Estimated by a model fitted to DFT

Ge on Mg's site next to a vacancy of O in MgO (Fm-3m) was studied in surrogate HSE06 (remark: shallow levels aren't counted), where its transition level below conduction band (+2/0) equals 2.19 eV.
Within estimated HSE06, interstitial Li next to interstitial Mn in wurtzite GaN (P63mc) (remark: shallow levels aren't counted) is found to have a transition level below conduction band (+1/0) of 0.02 eV.